Estimates from a network trained on simulations for real and hypothetical materials

* ML MoTe2/graphite interface: ML-r2SCAN+rVV10 with HSE06 band edges (remark: this method failed a lab check) Schottky barrier height for electrons 0.8 eV
* a-Ta30W16Te54 (at.%): ML-r²SCAN (remark: a learned potential made the glass) dielectric constant κ (static) 19
* VZn on top of a-HfO2, with 4.5 O/nm² at the interface: ML-r²SCAN (remark: a learned potential made the glass; this method failed a lab check) effective workfunction Φ_eff 4.2 eV
* CeMoN2 (space group Pnma): ML-r²SCAN elastic shear modulus 130 GPa
* AlSb(110)/RbCl(100) heterojunction: ML-r2SCAN+rVV10 with HSE06 band edges valence-band offset (AlSb minus RbCl) 3.6 eV
* Nb(H2PO2)2 (space group Pmma): ML-HSE predicted Eg 2.0 eV
* Bi8TaSb7O32 (space group P-1), (01-1) surface: ML-r²SCAN surface energy 1.0 J/m^2
* Mg5Ba3Ta4O18 (space group P3), neutral O vacancy, O-rich limit: ML-r2SCAN+U E_f 6.4 eV
* Ta7Nb8C16Po (space group Cmmm), (010) surface: ML-r²SCAN surface energy 0.9 J/m^2
* (0 1 1) potassium trithiotellurite surface (space group P2_1/c): ML-r2SCAN+rVV10 ionization energy 5.1 eV
* MgGeAs2(001)/MoSe2(0001) heterojunction: ML-r2SCAN+rVV10 with HSE06 band edges valence-band offset (MgGeAs2 minus MoSe2) 0.2 eV
* La8Sc8SbAsS20Br2 (space group P1), (001) surface: ML-r²SCAN surface energy 0.6 J/m^2
* ML MoSe2/Nb2CS2 interface: ML-r2SCAN+rVV10 unrelaxed W_sep 0.4 J/m^2
* Pmmn CuTe(001) on Fm-3m PbSe(111): ML-r2SCAN+rVV10 with HSE06 band edges (remark: this method failed a lab check) Schottky barrier height for electrons 0.5 eV
* (1 1 0) CaTiBr6 surface (space group Fm-3m), from the bulk band edges: ML-r²SCAN ionization energy 7.3 eV
* AlN(10-10) contacted by ScCo: ML-r²SCAN interfacial energy γ 1.7 J/m^2
* (0 0 1) Y2ScRh3 surface (space group P4/mmm): ML-r²SCAN E_vac − EF 2.8 eV
* SiGe (Ge fraction 0.625)/SiGe (Ge fraction 0.25), coherently strained to (001)-oriented GaAs: ML-HSE06 with spin–orbit coupling (remark: this method failed a lab check) conduction-band offset (Si0.75Ge0.25 minus Si0.375Ge0.625) -0.4 eV
* a-Sc2O3–SiO2 (47.1 mol% Sc2O3, 52.9 mol% SiO2): ML-HSE (remark: a learned potential made the glass) predicted gap with tail states 5.5 eV
* HfGeCl6 (space group R-3): ML-r2SCAN+rVV10 predicted Eg 3.2 eV
* ZrGa2Cu18Si4Ni2 (space group F-43m): ML-r²SCAN K0 160 GPa
* BaAl4O7 (space group Pmn21), interstitial H, in the growth that favours it most: ML-r2SCAN with HSE06 band edges (remark: further charges may be stable) defect formation energy at mid-gap 0.7 eV
* (1 0 0) caesium bromide surface (space group Fm-3m): ML-r²SCAN ionization energy 6.0 eV
* Bi5S8 (space group F-43m), Bi_S + S_Bi antisite pair, charge: 0: ML-r²SCAN antisite pair formation energy (nearby sites) 1.2 eV